Machine-learning estimates, not calculations

formula  symmetry  case  method  remark  result
4H-SiC  P63mc  interstitial H next to interstitial vanadium (V, which isn't a vacancy)  ML-HSE06  shallow levels aren't counted  (+2/+1) defect level above the top of the valence band 1.02 eV
ferroelectric orthorhombic HfO2  -  Lu_Hf-Mg_Hf complex  estimated HSE06  -  binding energy (positive if they attract) (Lu_Hf(0) + Mg_Hf(+1) → Lu_Hf–Mg_Hf(+1)) 0.91 eV
wurtzite GaN  P63mc  Ge on Ga's site next to Ti on Ga's site  ML-HSE06  -  fixed-charge binding energy for Ge_Ga(+1) + Ti_Ga(0) → Ge_Ga–Ti_Ga(+1) 0.04 eV
wurtzite AlN  -  Zr on Al's site next to interstitial Co  surrogate HSE06  shallow levels aren't counted  thermodynamic +3/+2 level above the valence band 0.97 eV
zinc-blende InP  -  Hf atom at an interstitial site, q = +1  estimated r2SCAN  -  migration barrier 1.51 eV
monoclinic ZrO2  -  nearest-neighbor pair of titanium replacing a zirconium atom and carbon substituting for zirconium  surrogate HSE06  -  binding energy of the pair in charge state 0 0.51 eV
bixbyite In2O3  -  Ca on In's site next to Zn on In's site  surrogate HSE06  shallow levels aren't counted  transition level below conduction band (-1/-2) 1.1 eV
HfZrO4  Pc  H interstitial next to substitutional Li on the Hf site, an ordered alloy  ML-estimated HSE06  shallow levels aren't counted  transition level above valence band (-2/-4) 4.69 eV
zinc-blende ZnSe  F-43m  one Ti atom in place of a host Zn atom in the first coordination shell of a single Se vacancy  surrogate HSE06  shallow levels aren't counted  transition level for +1/0 relative to the VBM 1.49 eV
silicon  -  Na interstitial beside Se on the Si site  ML-estimated HSE06  -  fixed-charge binding energy for Se_Si(+1) + Na_i(+1) → Se_Si–Na_i(+2) -0.21 eV
α-Al2O3  -  complex of carbon at an oxygen site and a copper atom at an interstitial site  estimated HSE06  shallow levels aren't counted  ε(0/-1) − E_V 4.66 eV
crystalline InGaZnO4, with Ga and Zn ordered in rows  -  nearest-neighbor pair of Si substituting for Ga and Sc on the Zn site  ML-HSE06  -  charge-neutral pair binding energy -0.19 eV
diamond (C)  -  interstitial Mn next to P substituting for C  ML-HSE06  -  binding energy associated with P_C(+1) + Mn_i(0) → P_C–Mn_i(+1) 0.77 eV
cubic BN  -  vacant N site next to an extra, interstitial Cr atom  ML-predicted HSE06  shallow levels aren't counted  ε(0/-1) above the valence band maximum 4.98 eV
SiGe, ordered as zinc blende (the real alloy is random)  -  nearest-neighbour configuration of the Na interstitial and the Cr interstitial  estimated HSE06  shallow levels aren't counted  depth of the +2/+1 level below the CBM 0.68 eV